At the ML-r²SCAN+U level, Ni3ZrO5 in P-1, No. 2 (at 300 K) shows an off-diagonal contribution to lattice thermal conductivity in percent of 6.2.

At the ML-r²SCAN+rVV10 level, Zr2As3 in P4/nmm, No. 129 shows a cohesive energy Ec of 5.34 eV atom⁻¹.

At the ML-r²SCAN level, V2GaN in R3m, No. 160 shows an interband contribution to ε2 at 2 eV of 20.1.

According to ML-r²SCAN+U, MgPdO3 in C2/m, No. 12 has an estimated minimum direct energy gap of 1.86 eV.

According to ML-r²SCAN+U, Bi17Sc6SbO36 in Cm has a vibrational contribution to the free energy at 600 K of -98 meV per atom.

According to ML-r²SCAN+rVV10, RbK3Na2I6 in C2/m has an estimated direct gap Eg,dir with spin-orbit coupling included of 4.12 eV.

According to ML-r²SCAN, Ni2Pt7Zn7Ga2 in Cmmm, No. 65 has a Ranganathan–Ostoja-Starzewski anisotropy index of 0.50.

According to ML-r²SCAN, YCrGe2 in P2_1/m, No. 11 has a reflectance at a wavelength of 650 nm of 48.8 %.

At the ML-r²SCAN+U level, CeB4O6(OH)2Br in Cc, No. 9 shows a V/N of 10.7 Å³/atom.

At the ML-r²SCAN+U level, AgScF6 in R-3, No. 148 shows a mh* (ab plane) of 9.5 m_0.

According to ML-r²SCAN, Mn3SnC in Pm-3m, No. 221 has an upper limit of the phonon spectrum of 597 cm⁻¹.

At the ML-r²SCAN+rVV10 level, amorphous Ta25Ge35S40 (remark: a learned potential made the glass) shows an average atomic coordination of 5.0.

At the ML-HSE level, TmLiS2 in Pnma, No. 62 shows an electronic polarizability volume of 11.1 Å³ per formula unit.

At the ML-r²SCAN level, Ag2Sb8Te3As4 in P2221 shows a vibrational contribution to the free energy at 100 K of 10.7 meV per atom.

At the ML-r²SCAN level, Nb2Fe3Pt in P63/mmc shows an unscreened Drude plasma energy of 2.34 eV.

At the ML-r²SCAN+rVV10 with HSE06 band edges level, a Bi4Se3(0001) contact to YOF(0001) (remark: this method failed a lab check) shows a barrier height ΦBp of 3.07 eV.